# Properties predicted by machine learning for known or invented materials

When interstitial Ra in RaSiSe3 in Pnma (in the growth that favours it most) is calculated with ML-r²SCAN with HSE06 band edges (remark: further charges may be stable), the formation energy with Fermi level in mid gap is 3.82 eV.

We ran ML-r2SCAN on In$_7$S$_8$Sr in Pmna and found that its shear modulus is 18.5 GPa.

We ran ML-r2SCAN on the (103) surface of Nb2Cu2Sb9 in Imm2 and found that its work function is 4.56 eV.

When the VIr$_3$/O-terminated diamond(001) contact is calculated with ML-r²SCAN with HSE06 band edges (remark: this method failed a lab check), the electron barrier is 3.35 eV.

We ran ML-r²SCAN+rVV10 on amorphous boron indium oxide (In/(B+In) = 0.12) (remark: a learned potential made the glass) and found that its density is 2.60 g/cm³.

We ran ML-r²SCAN on a learned potential's paths on V migration by the interstitial mechanism in VSiO(PO4)2 in P-1 (charge: 1, path: the easiest) and found that its migration barrier is 1.43 eV.

We ran ML-r²SCAN+rVV10 on Ag$_2$SiTe$_4$Zn in I$\bar{4}$ and found that its hole mass is 0.49 m_e.

We ran ML-r2SCAN on Al$_2$Pd$_2$ScTi in P6$_3$/mmc and found that its formation energy is -0.73 eV per atom.

We ran ML-r2SCAN on the C$_3$Mg$_2$N$_5$(20$\bar{3}$) surface in C2/m and found that its surface energy is 0.42 J/m².

When FNaO$_4$PY in C2/m is calculated with ML-r2SCAN, the formation energy is -3.23 eV per atom.

We ran ML-r2SCAN on a-Y$_{0.51}$Hf$_{0.46}$Al$_{0.03}$O$_x$ (remark: a learned potential made the glass) and found that its static dielectric constant is 18.9.

When the Mn–Si exchange defect in GeMn$_7$PuSiV$_5$ in R3m (charge: 0) is calculated with ML-r2SCAN, the energy to exchange two nearby atoms is 0.38 eV.

We ran ML-r²SCAN+rVV10 on a neutral missing aluminum atom (VAl) in AlBe$_2$CuTe$_4$ in I$\bar{4}$2m (Al-rich) and found that its formation energy is 2.81 eV.

We ran ML-r²SCAN+rVV10 on C$_{10}$H$_{14}$B$_2$CdCl$_4$N$_2$O$_4$ in P$\bar{1}$ and found that its estimated band gap is 3.28 eV.

We ran ML-PBEsol on Li$_4$N$_4$Sb in R$\bar{3}$m and found that its formation energy is -0.32 eV per atom.

When O$_4$Sn$_3$Sr in P$\bar{6}$2c is calculated with ML-HSE06, the formation energy is -1.66 eV per atom.